Rough figures, taken from calculations and perturbed at random

With approximate DFT-HSE06, we obtain for the (O_i–Zr_Hf) defect complex in o-HfO2 (Pca21) a binding energy (positive if they attract) (between neutral defects) of 0.29 eV.